Estimates from a network trained on simulations for known or invented materials:

We ran ML-r2SCAN meta-GGA on MgCu6Zn5 in C222_1 and found that its formation energy is -0.10 eV/atom.
When LaAgMo2O8 in I-4 is calculated with ML-r2SCAN meta-GGA, the static dielectric constant is 14.4.
We ran ML-r²SCAN+rVV10 with HSE06 band edges on the Au(110) (Fm-3m)/LaCuOSe(100) (P4/nmm) interface (remark: this method failed a lab check) and found that its electron barrier is 1.89 eV.
We ran ML-r²SCAN and r²SCAN+rVV10 on Bi5Cu6Au(P2Se6)6 in C2 and found that its electronic permittivity is 10.8.
When NdCoO3 in Pnma is calculated with ML-r²SCAN+U and HSE06, the electronic permittivity is 5.93.
We ran ML-r²SCAN+rVV10 on Sc3SiCu5 in R32 and found that its formation energy is -0.35 eV/atom.
When amorphous aluminum hafnium niobium silicon oxide (Hf/(Al+Hf+Nb+Si) = 0.18, Nb/(Al+Hf+Nb+Si) = 0.15, Si/(Al+Hf+Nb+Si) = 0.08) is calculated with ML-r²SCAN+rVV10 (remark: a learned potential made the glass), the formation energy is -3.23 eV/atom.
We ran ML-r²SCAN+rVV10 with HSE06 band edges on the Va_H defect in C6H7NO2S in Pc (remark: further charges may be stable) and found that its transition level above valence band (0/-1) is 3.54 eV.
We ran ML-r²SCAN with HSE06's shift on amorphous SiCaYON (26.3 at.% Si, 18 at.% Ca, 1.8 at.% Y, 14.5 at.% O and 39.3 at.% N) (remark: a learned potential made the glass; this method failed a lab check) and found that its predicted Tauc gap is 4.28 eV.
We ran ML-r2SCAN meta-GGA on a Ba2PdGa4Ge3(1 1 0) slab in P-4m2 and found that its surface energy is 0.67 J/m2.
We ran ML-r²SCAN with HSE06's shift on amorphous silicon gallium oxide (Si0.85Ga0.15O1.925) (remark: a learned potential made the glass; this method failed a lab check) and found that its predicted Tauc gap is 5.85 eV.
When AlCrNbO7 in P-3 is calculated with ML-r2SCAN meta-GGA, the electronic permittivity by r2SCAN is 4.11.
When a Mg6ZrSn(1 0 0) slab in Amm2 is calculated with ML-r2SCAN meta-GGA, the work function is 3.70 eV.
We ran ML-r²SCAN+rVV10 on TiAl(101) on Mo2C(111) (remark: this method failed a lab check) and found that its work of separation is 3.76 J/m².
When the Mg_Y defect in YScO2Se in P2_1/m is calculated with ML-r²SCAN with HSE06 band edges (remark: further charges may be stable), the transition level above valence band (0/-1) is 0.34 eV.
When the Va_Sn (q = 0) defect in GdSnBi2 in R-3m (in the tin-rich limit) is calculated with ML-r2SCAN meta-GGA, the formation energy is 0.62 eV.
When the (01-12) surface of K2InCr2ScSe8 in R3 is calculated with an ML model of the study of adsorption in HSE06 (starting from r²SCAN's structures), the adsorption energy of CO by HSE06 is -0.54 eV.
We ran ML-r2SCAN meta-GGA on YAlTiO5 in Pbam (temperature: 300) and found that its mean lattice thermal conductivity with one isotope of each element at 300 K by the Boltzmann equation in r2SCAN is 7.8 W/(m K).
We ran ML-HSE06 hybrid DFT on the H_i defect in HgCd2SeS2 in Cmc2_1 (remark: further charges may be stable) and found that its transition level above valence band (+1/0) is 1.39 eV.
When amorphous Nb56Al25Ti12Mg7 oxide is calculated with ML-r²SCAN+rVV10 (remark: a learned potential made the glass), the Young's modulus is 92 GPa.
We ran ML-r2SCAN meta-GGA on LaNi4Si in P-6m2 and found that its shear modulus is 60 GPa.
We ran ML-r²SCAN on a learned potential's paths on Ti diffusion via vacancies in Ti3WN6 in C2/m (path: the easiest) and found that its migration barrier is 1.92 eV.
We ran ML-r2SCAN meta-GGA on Ta2Al3ZnB2Rh3 in P21/m (remark: without LO-TO splitting) and found that its highest zone-center phonon is 713 cm-1.
When a P5SiN4(10-12) slab in P-6m2 is calculated with ML-r2SCAN meta-GGA, the surface energy is 0.45 J/m2.
When Cr3Mn(SO4)4 in Cmcm is calculated with ML-HSE06 hybrid DFT, the predicted band gap is 3.87 eV.
When PdHfO4 in P2/c is calculated with ML-r2SCAN meta-GGA (remark: without LO-TO splitting), the highest zone-center phonon is 735 cm-1.
We ran an ML model of a learned potential on amorphous SiMgYON (29.8 at.% Si, 7.7 at.% Mg, 2.8 at.% Y, 35.8 at.% O and 23.9 at.% N) and found that its density is 2.93 g/cm³.
When AcScZnN2O5 in C2/c is calculated with ML-GW (G₀W₀@r²SCAN), the predicted band gap is 5.18 eV.
When a RbKRhF6(10-11) slab in P3m1 (from the bulk band edges) is calculated with ML-r2SCAN meta-GGA, the ionization potential is 6.38 eV.
We ran ML-r²SCAN, quasi-harmonic to first order on AgNb3O8 in P21/c and found that its mean linear thermal expansion at 300 K by r2SCAN is 7.0 10⁻⁶/K.
When La4UCu2Si3HCl in P3m1 is calculated with ML-r2SCAN meta-GGA, the shear modulus is 40.0 GPa.
When AgCuGaBS4 in R3m is calculated with ML-r2SCAN meta-GGA, the mean lattice thermal conductivity with one isotope of each element at 300 K by the Boltzmann equation in r2SCAN is 2.07 W/(m K).